# Learned estimates of DFT results for known or invented materials

ML-r2SCAN with HSE06 band edges predicts that Al on C's site in CaC2 (space group I4/mmm) (remark: further charges may be stable) has a transition level above valence band (+1/0) of 2.5 eV.
ML-HSE06 gives interstitial O in dibismuth trimolybdenum dodecaoxide (space group Pbcn) (remark: further charges may be stable) a transition level above valence band (+1/0) of 1.1 eV.
ML-r2SCAN with HSE06 band edges predicts that an O vacancy in La2C3O9 (space group Pnma) (remark: further charges may be stable) has a transition level above valence band (+1/0) of 2.9 eV.
ML-DD-RSH-CAM gives Te vacancy in Al2Zn2In2Sb2Te5 (space group P-3) (remark: further charges may be stable) a transition level above valence band (+1/0) of 0.5 eV.
ML-HSE06 predicts that Y-site Zr in ScY3O6 (space group Cmc2_1) (remark: further charges may be stable) has a transition level above valence band (+1/0) of 4.7 eV.
ML-HSE06 predicts that interstitial O in alpha-copper pyroarsenate (remark: further charges may be stable) has a transition level above valence band (+1/0) of 1.2 eV.
ML-r2SCAN with HSE06 band edges gives Mg-site Cu in Mg2Ge3O8 (space group C2/m) (remark: further charges may be stable) a transition level above valence band (+1/0) of 1.2 eV.
ML-r2SCAN+rVV10 with HSE06 band edges gives interstitial S in Cd4SrS5 (space group I-4) (remark: further charges may be stable) a transition level above valence band (+1/0) of 0.6 eV.
ML-HSE06 predicts that Zr-site Cr in ZrCa4N4 (space group P-1) (remark: further charges may be stable) has a transition level above valence band (+1/0) of 1.2 eV.
ML-r2SCAN with HSE06 band edges predicts that Al on As's site in PtAs2 (space group Pa-3) (remark: further charges may be stable) has a transition level above valence band (+1/0) of 0.1 eV.
ML-DD-RSH-CAM predicts that Nb on Hf's site in La2Hf2O7 (space group Fd-3m) (remark: further charges may be stable) has a transition level above valence band (+1/0) of 4.8 eV.
ML-r2SCAN with HSE06 band edges predicts that Be on Ga's site in GaAl3P4 (space group P-43m) (remark: further charges may be stable) has a transition level above valence band (+1/0) of 0.0 eV.
ML-r2SCAN with HSE06 band edges gives interstitial Mo in MoCa3N4 (space group Pmn2_1) (remark: further charges may be stable) a transition level above valence band (+1/0) of 2.8 eV.
ML-HSE06 predicts that Sr-site Y in strontium bismuth tantalate (space group Cmc2_1) (remark: further charges may be stable) has a transition level above valence band (+1/0) of 3.9 eV.
ML-HSE06 predicts that Ga-site Si in Ga2SbAs (space group Pmn2_1) (remark: further charges may be stable) has a transition level above valence band (+1/0) of 0.7 eV.
ML-HSE06 gives Y-site Hf in Al2YN3 (space group Cmc2_1) (remark: further charges may be stable) a transition level above valence band (+1/0) of 3.5 eV.
ML-HSE06 predicts that O-site Ti in strontium yttrium oxide (space group Fd-3m) (remark: further charges may be stable) has a transition level above valence band (+1/0) of 3.9 eV.
ML-HSE06 predicts that Lu-site Sb in SnLuLi (space group F-43m) (remark: further charges may be stable) has a transition level above valence band (+1/0) of 0.3 eV.
ML-r2SCAN with HSE06 band edges predicts that interstitial Ag in silver antimony selenide (space group R-3m) (remark: further charges may be stable) has a transition level above valence band (+1/0) of 0.3 eV.
ML-r2SCAN+rVV10 with HSE06 band edges gives interstitial Sn in SnMgAs2 (space group I-42d) (remark: further charges may be stable) a transition level above valence band (+1/0) of 1.1 eV.
ML-r2SCAN+rVV10 with HSE06 band edges predicts that O vacancy in SrTeO3 (space group Pnma) (remark: further charges may be stable) has a transition level above valence band (+1/0) of 2.0 eV.
ML-DD-RSH-CAM predicts that S vacancy in BaCa2H4S5 (space group Fm-3m) (remark: further charges may be stable) has a transition level above valence band (+1/0) of 2.7 eV.
ML-DD-RSH-CAM gives a Bi-on-Se antisite in TlBiSe2S6 (space group P2_1/m) (remark: further charges may be stable) a transition level above valence band (+1/0) of 0.5 eV.
ML-r2SCAN with HSE06 band edges predicts that an Al-on-vanadium antisite in V3AlY2Sr6O18 (space group Fm-3m) (remark: further charges may be stable) has a transition level above valence band (+1/0) of 0.6 eV.